Approximate values from a learned model for materials that may not exist (not simulated directly).

With ML-r2SCAN, we obtain for NaNO2 in C2/c an estimated V(dE_g/dV) of 1.3 eV.